Estimates, from a fitted model

For each compound: ML-estimated band gap energy [eV]; ML-estimated room-temperature thermal conductivity [W m⁻¹ K⁻¹]
thallium cadmium telluride (Tl2Cd3Te4) [C2/c] is 1.32 0.52
scandium thallium tungsten sulfide (Sc3Tl3WS8) is 1.32 1.21
Rb2Be3(SeO3)4 is 5.28 1.72
Br3SAs is 2.50 0.76
rubidium lanthanum scandium bromide (Rb3La0.1Sc0.9Br6) is 4.12 0.60
CaCe1.9Pr0.1S4 is 2.14 1.27
Cu2Ge(AsS3)2 is 1.76 1.29
YCuSeN is 1.31 4.90
ZrN0.9O0.1Cl is 2.95 5.6
Mn0.97Co0.03O [P63mc] is 3.65 5.9
lutetium platinum oxide (Lu2Pt2O7) is 2.03 6.1
Sr2DyIrO6 [P21/c] is 0.69 2.49
Al0.1Cd0.9Sb0.14Te0.86 is 1.31 1.12
Pr1.9Ho0.1TeO2 is 2.46 3.23
Rb2MnSnCl6Br2 is 3.20 0.54
iron cadmium oxide (FeCd4O5) is 1.96 4.66
SmCo0.1Zn0.9PO is 1.66 2.50
CaMnSn0.92Hf0.08Se4 is 1.41 1.10
Li0.02Cu1.9C0.12O0.96 is 2.35 2.16
copper europium niobium selenide (CuEuNbSe3) is 1.05 1.18
thulium lanthanum oxide (Tm3La5O12) is 5.26 2.98
Mg0.22Se0.55Ga0.78P0.45 is 2.15 5.2
Sr2CdSnHg4Te9 is 0.81 0.301
lanthanum gadolinium aluminum oxide (La0.16Gd0.84AlO3) is 6.86 4.85